| Formula | Symmetry | Functional | Interband ε_2 averaged over 800–2500 nm |
|---|---|---|---|
| rhombohedral Au2 Ga1 Lu1 Pd2 Sn2 | R3̄m, #166 | ML-r²SCAN | 44.3 |
| Ba2PdIn3 | Cm | ML-r²SCAN | 32.1 |
| tetragonal Ni1 Rh1 Zr2 | P4/mmm, #123 | ML-r²SCAN | 36.0 |
| Pd3SnSe4 | I-42m | ML-r²SCAN | 26.9 |
| SrCaLa2Ir | P4/mmm | ML-r²SCAN | 29.4 |
| orthorhombic Cu5 Ir1 Zr6 | Cmmm, #65 | ML-r²SCAN | 45.9 |
| Tb5Sn3Mo | P63/mcm | ML-r²SCAN | 28.1 |
| Mn3Pd4Si | Pm | ML-r²SCAN | 37.4 |
| tetragonal Ag1 Ba1 Co1 Cu11 | P4/mmm, #123 | ML-r²SCAN | 50.6 |
| monoclinic Mo3 Pt2 Rh6 Si3 Sn1 | P2₁, #4 | ML-r²SCAN | 43.7 |
| tetragonal Ag1 Hg1 In1 La1 Ni4 Ti2 | P4/mmm, #123 | ML-r²SCAN | 37.8 |
| GdSc4Ni3PC | P63mc | ML-r²SCAN | 28.1 |
| tetragonal Ge2 Ir1 Pd1 Sr1 | I4̄m2, #119 | ML-r²SCAN | 26.6 |
| tetragonal Cu1 Ga2 La1 Pd1 | P4/nmm, #129 | ML-r²SCAN | 39.9 |
| orthorhombic ordered CaNi₂Si₀.₅Sn₁.₅ | Pmmm, #47 | ML-r²SCAN | 33.8 |
| monoclinic Ag2 Ru1 Y2 | C2/m, #12 | ML-r²SCAN | 33.4 |